Estimates, from a fitted model

# ML-estimated bulk modulus [GPa]; ML-estimated volume per atom [Å³]
MnCu6O8 140 11.25
Er2PdSe9Sn2 44 25.4
Rb2V4FeO12 50 15.81
F 4.0 15.15
Al4Pd 110 16.34
LaO(OH) 78 13.00
WC2 400 9.29
CuGdRh 110 17.59
Re2Si 290 13.64
FeIrO3 230 10.40
Re3P7 210 14.59
Ti2Cl3 29 21.0
PH4As4O6Br 20 14.95
Li3Eu4O10 110 11.89
In3MnV8O16 160 11.32
Ca2O 41 24.9
Cs4Ge24 52 24.6
Co2IrO4 200 10.54
Na0.95Li0.05Cl 25 22.2
Rb2Te5 (P212121) 14 39.5
Ge0.08Sn0.92Se 34 26.7
Co0.243Mn2.187Fe0.47Ca0.12Al1.98Si3O12 180 9.84
BaCd0.22Hg0.78O2 60 20.7